Estimates for ideal, clean interfaces

compound	theory	work of separation [J/m²]
F-43m CdS(100) on Cmme Pb2OClF(010)	ML-predicted r2SCAN+rVV10	1.2
cubic HfN(100)/cubic LaSn3(100)	ML-predicted r2SCAN+rVV10	1.7